## ordered Sr4Sb2Se0.5S0.5(01-12) surface (space group R-3m, #166), from the bulk band edges
ML-r²SCAN+rVV10 results
ionization energy: 3.5 eV

## Sb2Te3 (space group P21/m), (12-1) surface, from the bulk band edges
ML-r²SCAN+rVV10 results
ionization energy: 4.7 eV

## Ti2Sn3O10 (space group Cmmm), (150) surface, from the bulk band edges
ML-r²SCAN results
ionization energy: 7.7 eV

## PtSe(101) surface (space group P42/mmc, #131), from the bulk band edges
ML-HSE06 results
ionization energy: 6.0 eV

## LiTa3Ir4Sb4(110) surface (space group I-42m, #121), from the bulk band edges
ML-r²SCAN results
ionization energy: 4.5 eV

## Ra3CaNb2O9 (space group P-3m1), (01-12) surface, from the bulk band edges
ML-r²SCAN results
ionization energy: 5.4 eV

## YGaO2Se (space group Cmc21), (110) surface, from the bulk band edges
ML-r²SCAN results
ionization energy: 5.6 eV

## (NO)F·4HF(101) surface (space group Cc, #9), from the bulk band edges
ML-HSE06 results
ionization energy: 9.9 eV

## ordered Hg0.5Mg0.5S(010) surface (space group Pmc21, #26), from the bulk band edges
ML-HSE06 results
ionization energy: 6.8 eV

## CsPrS2(0001) surface (space group R-3m, #166), from the bulk band edges
ML-r²SCAN+rVV10 results
remark: 4f levels left out
ionization energy: 2.2 eV

## YTaO4(010) surface (space group C2/c, #15), from the bulk band edges
ML-r²SCAN results
ionization energy: 7.9 eV

## Mg(NO3)2·2H2O(001) surface (space group P21/c, #14), from the bulk band edges
ML-r²SCAN+rVV10 results
ionization energy: 8.3 eV

## Sb2O5(110) surface (space group Pmmn, #59), from the bulk band edges
ML-HSE06 results
ionization energy: 8.7 eV

## K2SiAs2(010) surface (space group Ibam, #72), from the bulk band edges
ML-r²SCAN+rVV10 results
ionization energy: 2.7 eV

## CdGeN2 (space group I-42d), (001) surface, from the bulk band edges
ML-r²SCAN results
ionization energy: 6.4 eV

## Al2Se3(01-12) surface (space group P3m1, #156), from the bulk band edges
ML-HSE06 results
ionization energy: 6.2 eV